# Approximate values from a learned model for known or invented materials

When monoclinic Ge1 Hf1 O7 Si2 (C2) is calculated with ML-hybrid DFT (HSE06), the electronic dielectric constant is 3.5. We ran ML-DFT (r2SCAN) on tetragonal O5 S2 Y2 Zr2 (I4/mmm) and found that its ε$_{∞}$ (r2SCAN) is 5.0.